Approximate values from a learned model for materials that may not exist:

1. amorphous silicon magnesium oxide (Mg/(Si+Mg) = 0.03): ML-hybrid DFT (HSE06) (remark: a learned potential made the glass) predicted band gap Eg including band-tail states 6.2 eV
2. rhombohedral GeSb2Te4 (0001) with a cubic NdB6 (111) overlayer: ML-r2SCAN+rVV10 with HSE06 band edges (remark: this method failed a lab check; 4f levels left out) Ec − EF at the interface -0.2 eV
3. monoclinic CoV2LiRb3Br12 (space group C2, #5): ML-r2SCAN+U+rVV10 effective mass of electrons 11 m_e
4. orthorhombic MoTaHf (space group Imma, #74): ML-DFT (r2SCAN) plasma frequency 4.5 eV
5. tetragonal AlCuS2 (space group I-42d, #122), Ti at the Cu position, in the growth that favours it most: ML-r2SCAN with HSE06 band edges (remark: further charges may be stable) ΔHf (EF = E_VBM + Eg/2) 2.3 eV
6. orthorhombic IrTi7O16 (space group Immm, #71), V(O) migration, path: the easiest: ML-r2SCAN on a learned potential's paths migration energy barrier 1.1 eV
7. amorphous Zr–Mo–Ni–B alloy (62 at.% Zr, 15 at.% Mo, 12 at.% Ni and 11 at.% B): ML-DFT (r2SCAN) (remark: a learned potential made the glass; the modulus is about 15% above a fully relaxed glass's) Young's modulus 86 GPa
8. Ta host with B solute at T = 600 K: ML-DFT (r2SCAN) free energy of grain boundary segregation -2.6 eV
9. FeCuSbF8 (space group P-1): ML-r2SCAN+U+rVV10 E_f -2.3 eV per atom
10. C11H16N2O2SiW (space group P-1), V on C's site: ML-r2SCAN+rVV10 with HSE06 band edges (remark: further charges may be stable) (+/0) donor level above the valence band 1.4 eV
11. a-ITZO (Zn:Sn:In = 59:29:12): ML-r2SCAN with HSE06's shift (remark: a learned potential made the glass; this method failed a lab check) predicted Tauc bandgap Eg 2.1 eV
12. amorphous barium aluminum silicon boron oxide (Al/(Ba+Al+Si+B) = 0.29, Si/(Ba+Al+Si+B) = 0.26, B/(Ba+Al+Si+B) = 0.15): ML-r2SCAN with HSE06's shift (remark: a learned potential made the glass; this method failed a lab check) predicted Tauc bandgap Eg 6.0 eV